# Approximate values from a learned model for materials that may not exist (not simulated directly)

At the ML-HSE06 + spin-orbit coupling level, In0.9375Al0.0625As0.9375Sb0.0625/In0.625Al0.375As0.8125Sb0.1875 on GaAs(001) shows an estimated bandgap of In₀.₆₂₅Al₀.₃₇₅As₀.₈₁₂₅Sb₀.₁₈₇₅ of 0.88 eV.

According to ML-r2SCAN+rVV10, GaSi₈Ge₂SCl₅ in P2/c (evaluated at temperature T = 300 K) has a frequency below which phonons contribute 90% of κ_L of 180 cm^-1.

At the ML-HSE06 level, the (110) surface of ZnGeSbP in I212121 (from the bulk band edges) shows an E_vac − E_CBM of 4.05 eV.

According to ML-r2SCAN, Ti₂WVN₄ in P2/m has a magnetic moment of 0.000 μ_B/atom.

According to ML-r2SCAN, hafnium trialuminide in I4/mmm has a maximum plasma frequency of 5.07 eV.

At the ML-r2SCAN+U level, Ge₃MoS₆ in P3̄1c shows an estimated E_g (direct) of 0.87 eV.

At the ML-r2SCAN+rVV10 shifted to the HSE06 gap level, LiCaMgSiN₃ in C2/m shows a long-wavelength birefringence of 0.055.

At the ML-r2SCAN with HSE06 band edges level, the V_{Ir} defect in Ti₂Ir₂BiSb in Pm (remark: further charges may be stable) shows a (+1/0) defect level below the bottom of the conduction band of 0.35 eV.